Surrogate-model predictions for known or invented materials (not calculations):

compound	symmetry	case	method	result
Na2HfTeO6	P-31c	(0001) surface	ML-r2SCAN meta-GGA	adsorption energy of O by r2SCAN 3.66 eV
GdMg12Cr6Cu7O11	Im-3	(110) surface	ML-r2SCAN meta-GGA	adsorption energy of NH3 by r2SCAN -1.10 eV
Ti₄WC₄N	R3̄m	(101̄10) slab	ML-BEEF-vdW, on RPBE's structures	adsorption energy of H by BEEF-vdW -0.08 eV
La₂Ni₃Ge₅	Ibam	(110) slab	ML-RPBE	adsorption energy of H by RPBE -0.15 eV
Ta₂Zn₃Al	P6₃/mmc	(101̄0) slab	ML-RPBE	adsorption energy of S by RPBE -2.71 eV
FrYO₂	Fd3̄m	(311) slab	an ML model of the study of adsorption in HSE06 (starting from r2SCAN's structures)	adsorption energy of O by HSE06 1.21 eV
Cr23C6-type Ni₂₃B₆	-	(111) slab	ML-BEEF-vdW, on RPBE's structures	adsorption energy of O by BEEF-vdW -0.19 eV
BaSiAs₂	I4̄2d	(110) slab	an ML model of the study of adsorption in HSE06 (starting from r2SCAN's structures)	adsorption energy of O by HSE06 -0.76 eV
Ti₄Mo₃Pt	Pmmm	(102) slab	ML-RPBE	adsorption energy of H by RPBE -0.86 eV
TiW₂C	P4/nmm	(102) slab	an ML model of the study of adsorption in HSE06+D4 (starting from r2SCAN's structures)	adsorption energy of O by HSE06+D4 -2.78 eV
Sc6MnAg6SnS16	C2/c	(021) surface	an ML model of the study of adsorption in HSE06 (starting from r2SCAN's structures)	adsorption energy of H by HSE06 -0.69 eV
Ti₈WBi₂	C2/m	(201̄) slab	ML-r2SCAN meta-GGA	adsorption energy of O by r2SCAN -3.30 eV
Ca6Sn6IBr2	P-6m2	(0001) surface	ML-RPBE	adsorption energy of S by RPBE -0.92 eV
Hf6AuSn	Pm-3	(201) surface	ML-RPBE	adsorption energy of CO by RPBE -2.71 eV
Sr3Ca7Au4	Imm2	(010) surface	ML-RPBE	adsorption energy of C by RPBE 2.85 eV
TiO₂	P4₂/mnm	(110) slab	an ML model of the study of adsorption in HSE06+D4 (starting from r2SCAN+rVV10's structures)	adsorption energy of CO by HSE06+D4 -0.33 eV
RhPtAg	P4/nmm	(001) slab	ML-RPBE	adsorption energy of H by RPBE 0.23 eV
TiPt₃	Pm3̄m	(100) slab	an ML model of the study of adsorption in HSE06+D4 (starting from r2SCAN's structures)	adsorption energy of O by HSE06+D4 -0.57 eV
CuCrTiSe₄	Imma	(010) slab	ML-BEEF-vdW, on RPBE's structures	adsorption energy of H by BEEF-vdW 0.28 eV
YSc7B4Ru11	P2	(001) surface	ML-r2SCAN meta-GGA	adsorption energy of H2O by r2SCAN -1.04 eV
SmIr3N2	P6/mmm	(11-21) surface	ML-r2SCAN meta-GGA	adsorption energy of H by r2SCAN -0.91 eV
LiLa₃O₄	Pm3̄m	(100) slab	an ML model of the study of adsorption in HSE06 (starting from r2SCAN's structures)	adsorption energy of S by HSE06 -2.54 eV
HfZr₃GaC₂	P6₃/mmc	(112̄4) slab	ML-RPBE	adsorption energy of O by RPBE -2.98 eV
In2Te	P4/nmm	(001) surface	an ML model of the study of adsorption in HSE06 (starting from r2SCAN's structures)	adsorption energy of H by HSE06 0.80 eV